Estimates, from a fitted model

# ML-estimated band gap [eV]; ML-estimated Debye temperature [kelvins]; ML-estimated formation enthalpy [eV/atom]; ML-estimated bulk modulus K [GPa]; ML-estimated thermal conductivity [W/(m K)]
Mn2Cd3Cu6Ge3S14 | 2.18, 285, -0.59, 76, 1.60
Cu3Ba2CsS5 | 0.85, 232, -1.24, 42.8, 0.61
Zr0.486P0.324Se2 | 1.45, 189, -0.84, 24.4, 1.73
Ba3La0.98Y0.02NdS6 | 2.74, 244, -2.39, 53, 0.81
Ho2VIrO7 | 1.27, 377, -2.78, 166, 2.58
Na0.98Ba0.02ScGe2O6 | 5.31, 492, -2.54, 90, 4.45
Cu2TiO4 | 2.01, 451, -1.87, 110, 3.55
Pr4P3N4 | 0.93, 322, -1.36, 92, 3.13
S12Ge17(Dy4O29)2 | 4.71, 355, -2.11, 64, 2.72
Bi2Ga2Lu2P4Se19 | 1.45, 177, -0.57, 31.0, 0.75
Cs0.9Li0.1Ag5S3 | 1.27, 160, -0.39, 39.2, 0.217
CsPbI1.92Br1.08 | 2.02, 109, -1.19, 13.3, 0.249
SnSmCsSe4 (P212121) | 1.96, 151, -1.34, 19.3, 0.65
TbCsSe2 | 2.93, 203, -1.99, 38.7, 1.58
Ba2Sn6BCl17 | 3.89, 160, -1.51, 18.9, 0.429
LuSrClO2 (Cmcm) | 5.61, 307, -3.42, 81, 3.16